compound  space group  method  energy separation to the next conduction band [eV]
C2H18N18  P-1  ML-r2SCAN+rVV10  0.05
strontium vanadium lead oxide (Sr3V2Pb3O11)  Fdd2, No. 43  ML-r2SCAN meta-GGA  0.02
RbSb(AsO4)2  P-3m1, No. 164  ML-r2SCAN meta-GGA  2.44
Fe2(OH3BH3)(BH4)2  Pnma  ML-r2SCAN meta-GGA  0.00
cesium bismuth chloride (Cs3Bi2Cl9)  P-3m1, No. 164  ML-r2SCAN+rVV10  0.22
Fr7As3At2Pt3  P-1, No. 2  ML-r2SCAN+rVV10  0.27
C14H14N2Br4Mg  P-1, No. 2  ML-r2SCAN+rVV10  0.06
BaCaHgP2  Cmc21  ML-r2SCAN+rVV10  0.54